{"compound": "Ni5SnP", "space_group": "I4/m", "method": "ML-r²SCAN", "elastic constant (C11) [GPa]": 269}
{"compound": "La4ZnInAl2", "space_group": "R-3m", "method": "ML-r²SCAN", "elastic constant (C11) [GPa]": 97}
{"compound": "C10H8CdCl2I2N2", "space_group": "P2_1/c", "method": "ML-r2SCAN+rVV10", "elastic constant (C11) [GPa]": 20}
{"compound": "Co3Ni7", "space_group": "C2/m", "method": "ML-r²SCAN", "elastic constant (C11) [GPa]": 354}
{"compound": "Au2MgPt4In", "space_group": "P4/mmm", "method": "ML-r²SCAN", "elastic constant (C11) [GPa]": 242}
{"compound": "Ti2Rh2Au", "space_group": "P4/mbm", "method": "ML-r²SCAN", "elastic constant (C11) [GPa]": 277}
{"compound": "SrCu2SiP", "space_group": "I4mm", "method": "ML-r2SCAN+rVV10", "elastic constant (C11) [GPa]": 187}
{"compound": "Y5PdCu4", "space_group": "P4/mmm", "method": "ML-r²SCAN", "elastic constant (C11) [GPa]": 129}
{"compound": "Zr4CuAl", "space_group": "I422", "method": "ML-r²SCAN", "elastic constant (C11) [GPa]": 150}
{"compound": "YPtGe2", "space_group": "P4/mmm", "method": "ML-r²SCAN", "elastic constant (C11) [GPa]": 175}
{"compound": "Ti2Pt2In3", "space_group": "R-3m", "method": "ML-r²SCAN", "elastic constant (C11) [GPa]": 192}
{"compound": "CsLiBaP2O7", "space_group": "P21/c", "method": "ML-r²SCAN", "elastic constant (C11) [GPa]": 73}